Calculated results with some random noise added

Task: estimate the approximate HSE06 result for F on O's site next to a vacancy of O in β-Ga2O3.
Answer: transition level for +3/+1 relative to the VBM 2.28 eV

Task: estimate the approximate HSE06 result for C occupying one Al site adjacent to Y substituting for Al in α-Al2O3.
Answer: pair binding energy at total charge 0 0.12 eV